Approximate values from a learned model for known or invented materials (not calculations)

BaGeTeO6 [P312], Pd on Te's site; ML-r²SCAN with HSE06 band edges (remark: further charges may be stable); E(0/-) - E$_{VBM}$: 2.2 eV
LiDy$_2$(CN$_2$)$_2$F$_3$ [#6]; ML-r2SCAN meta-GGA (remark: without LO-TO splitting); highest optical phonon frequency at Γ: 2176 cm^-1
Ti$_{15}$Ga$_6$Ge$_7$ [#148]; ML-DFT (PBEsol); estimated band gap E$_g$: 0.0 eV
Cs4HCl2F [P2/m]; ML-r²SCAN+rVV10; enthalpy of formation: -1.9 eV/atom